None of the values below was calculated or measured; each is a machine-learned estimate of what the named method would yield. Some random noise has been added.

Checked the ML-estimated r²SCAN+rVV10 film-substrate work of separation (including relaxation, with the impurity remaining on the surface where it is more stable) for a layer of Rh(001) on a substrate of LaAlO₃(101̄0) with Ti at a dose of 1.1e15 cm^-2 sandwiched between them (remark: this method failed a lab check: a work of adhesion's change between two substrates) and got 2.6 J/m².
Going by ML-estimated DFT (r2SCAN), the impurity-modified work of separation for the Ir(111)/BaO-terminated BaSnO₃(001) stack with 9.8 atoms of S per square nanometre between the layers (remark: not checked against measurements) should be 0.2 J/m².
With the ML-estimated r²SCAN+rVV10 functional, the relaxed work of separation for Ru(0001) on CaF₂(111) with Zr at 0.31 monolayer coverage where the two meet (remark: this method failed a lab check: a work of adhesion's change between two substrates) works out to 0.97 J/m².
In the ML-estimated r²SCAN+rVV10 description of TiN(001) on VB(101) with 4.4 atoms of Ti per square nanometre trapped beneath the film (remark: this method has passed no lab check, and failed one on pairs that react), the relaxed adhesion energy (work per area to split the interface, minimized over which surface keeps the impurity) is about 3.51 J/m².
Estimated work of separation (relaxed separated slabs minus the joined interface, per unit area, with the impurity on its preferred side) for the Ce(111)/C54-type TiSi₂(111) boundary decorated with B at a dose of 1.2e15 cm^-2 (remark: this method has passed no lab check, and failed one on pairs that react) (ML-estimated r²SCAN+rVV10): 3.0 J/m².
ML-estimated r²SCAN+rVV10 impurity-modified work of separation for Pb(001) on LiNbO₃(112̄0) with 1.1e15 O atoms per square centimetre where the two meet (remark: this method failed a lab check: a work of adhesion's change between two substrates): about 0.5 J/m².
Applied to Sr(001) on YSi(010) with C at an areal density of 6.4 nm^-2 between them (remark: not checked against measurements), ML-estimated DFT (r2SCAN) gives the interfacial work of separation (both surfaces relaxed, impurity retained by the one that binds it more strongly) as 1.3 J/m².
The ML-estimated DFT (r2SCAN) prediction for the work of separation of the Ir(111)/B-terminated VB₂(0001) boundary decorated with 3.7e14 P atoms per square centimetre (remark: not checked against measurements) is 1.4 J/m².
The entry for Tl(0001) on W₂C(111) with 1/3 ML of C where the two meet (remark: this method has passed no lab check, and failed one on pairs that react) records the ML-estimated r²SCAN+rVV10 relaxed work of separation (impurity left on the energetically preferred surface) as 1.41 J/m².
Q: What is the ML-estimated DFT (r2SCAN) film-substrate work of separation (including relaxation, with the impurity remaining on the surface where it is more stable) for Sc(0001) in contact with B-terminated HfB₂(0001) across an interface containing 1.2e15 B atoms per square centimetre (remark: not checked against measurements)? A: 3.54 J/m².
The ML-estimated DFT (r2SCAN) data give the relaxed work of adhesion for an interface holding 4.1 O atoms per square nanometre between Mg(0001) and YSi(010) (remark: not checked against measurements) as 1.3 J/m².
In the case of the Sn(100)/LiF(001) interface with a sheet density of 7.0e14 H atoms per cm² (remark: not checked against measurements), the relaxed work of separation (cost per unit area of detaching the film, with the impurity on the more favourable face) from ML-estimated DFT (r2SCAN) is 0.20 J/m².
The ML-estimated r²SCAN+rVV10 prediction for the relaxed separation work (lower of the values for leaving the impurity on the film or on the substrate) of Ru(0001)/SrF₂(111) with Ti at 2/3 monolayer coverage between film and substrate (remark: this method failed a lab check: a work of adhesion's change between two substrates) is about 1.0 J/m².
If you need the relaxed work of adhesion for KCl(110) covered first with O impurities at 1.4e15 cm⁻² and then with Pt(001) (remark: not checked against measurements), ML-estimated DFT (r2SCAN) gives 0.1 J/m².
